Approximate values from a learned model for known or invented materials (not calculations).

Calculations on antisite B on the Cu sublattice in orthorhombic CuB2O4 (space group Imma) with ML-r²SCAN with HSE06 band edges (remark: further charges may be stable) yield a transition level above valence band (+1/0) of 2.25 eV.